Estimates, from a fitted model

Columns: ML-estimated elastic constant C11 [GPa]; ML-estimated formation enthalpy [eV per atom]; ML-estimated highest phonon frequency [cm⁻¹]
Zn3BeCl8: 29, -1.51, 610
RuNbMn2: 230, -0.17, 260
Fe0.15Ni0.85: 250, -0.08, 300
Fe0.3Cr2.7Si (Pm-3n, No. 223): 390, -0.27, 420
Tm0.9Pr0.1: 79, -0.09, 140
TiW2S8: 62, -0.68, 540
Cu0.87Sn0.13: 170, -0.04, 240
Fe2CdTiO6: 290, -2.10, 700
Mn3Ga2Si3O12: 290, -2.65, 1000
FeNbGeAs6O15: 80, -1.66, 930
AsPt2: 240, -0.27, 220
Mg0.45Pt3.55: 330, -0.25, 240
Al0.4Ge0.4Co6.32W0.88: 290, -0.08, 330
Fe2.925Ca0.081Mg0.0635Mn0.0055Al1.9Si3O12: 300, -2.76, 1000
EuDyNi2P3: 190, -1.15, 370
Re23C6: 665, -0.09, 430
MoN2: 490, -0.25, 960
Mg4Zn5Te9: 62, -0.80, 270
CoGe0.7Sb2.3: 180, -0.17, 280
SrSO2: 80, -2.34, 880
RbCaFeF5: 110, -3.26, 500
CeW4Sb12: 170, -0.14, 230
SbSe3Tl3: 31, -0.35, 200
Pb3MgTa2O9: 170, -2.37, 830
PbSrBaIF7: 79, -3.07, 470
PtNa2F6: 63, -2.27, 620
Cr2NaLi3O8 (P-3m1, No. 164): 80, -2.06, 960
Al3Si: 120, -0.02, 340
CsBi3ICl9: 28, -1.16, 280
ZrW1.99Se0.01O8: 140, -2.60, 1000
AuCoCr: 230, 0.03, 250
LaCl: 100, -1.88, 180